| Formula | Space group | Functional | Shear modulus [GPa] |
|---|---|---|---|
| HgAl2Se4 | I-4 | ML-r²SCAN+rVV10 | 21 |